Machine-learning estimates for real and hypothetical materials:

| Compound | Method | Remark | low-frequency dielectric constant |
|---|---|---|---|
| amorphous Al$_{0.44}$B$_{0.4}$Zr$_{0.1}$Ti$_{0.06}$O$_{1.58}$ | ML-r2SCAN | a learned potential made the glass | 7.9 |